Neural-network predictions:

formula	space group	functional	bulk modulus [GPa]
Sc2Fe2Br	P63/mmc	ML-r2SCAN	69
Sn2 Sr1 Zn1	P2_1/m	ML-r2SCAN	45.8
In1 O12 P1 Sc2 V2	R-3m	ML-r2SCAN+U	161
Cu1 La12 Ni5 O24	P-1	ML-r2SCAN+U	136
Lu2MnSe4 spinel	-	ML-r2SCAN+rVV10	62
As4 Mg2 Pd3 Sc1	P-4m2	ML-r2SCAN	95
Co3 Pd1	Pmmn	ML-r2SCAN	205
Co9 Ni3 Sc1 Sn9 Zr8	P31m	ML-r2SCAN	135
Al5 In4 Se5	P4/mmm	ML-r2SCAN+rVV10	39.1
Nb10 Ta5 W3	C2/m	ML-r2SCAN	201
Ca1 S2 Sn1	Pmn2_1	ML-r2SCAN	49.5
O9 P2 Sn2	C2/m	ML-r2SCAN	73